According to ML-HSE06 hybrid DFT, Cs2Pd(CO3)2 [R-3m] has an estimated band gap of 3.0 eV.